Properties predicted by machine learning for possibly hypothetical materials

[ML-r2SCAN+rVV10] Tl(0001) on top of Sr-terminated SrSnO3(010) (remark: this method failed a lab check): W_sep = 0.56 J/m²
[ML-r2SCAN+rVV10] Bi(0001) on top of Ta-terminated Ta2N(0001) (remark: this method failed a lab check): W_sep = 1.98 J/m²
[ML-r2SCAN+rVV10] CoAl(110) on top of rutile-structured TiO2(101) (remark: this method failed a lab check): W_sep = 1.59 J/m²
[ML-r2SCAN+rVV10] TiAl(101) on SrO(001) (rock salt structure) (remark: this method failed a lab check): W_sep = 1.08 J/m²
[ML-r2SCAN+rVV10] Cu(001) on top of C-terminated Ti3AlC(001) (remark: this method failed a lab check): W_sep = 3.19 J/m²
[ML-r2SCAN+rVV10] Pd(001) on Si-ended Ti3SiC2(0001) (312 MAX structure) (remark: this method failed a lab check): W_sep = 4.73 J/m²
[ML-r2SCAN+rVV10] Au(001) on top of SrO-terminated SrTiO3(001) (remark: this method failed a lab check): W_sep = 0.82 J/m²
[ML-r2SCAN+rVV10] Ca(111) on top of Ta-terminated tungsten carbide-structured TaN(10−11) (remark: this method failed a lab check): W_sep = 2.27 J/m²
[ML-r2SCAN+rVV10] RuAl(110) on top of Ta2C(01−12) (remark: this method failed a lab check): W_sep = 3.95 J/m²
[ML-r2SCAN+rVV10] NiAl(110) on top of Y2Si2O7(110) (remark: this method failed a lab check): W_sep = 0.96 J/m²
[ML-r2SCAN+rVV10] Pt(111) on AlPO4(10−12) (berlinite structure) (remark: this method failed a lab check): W_sep = 0.66 J/m²
[ML-r2SCAN+rVV10] Re(0001) on PtCoO2(01−12) (delafossite structure) (remark: this method failed a lab check): W_sep = 3.03 J/m²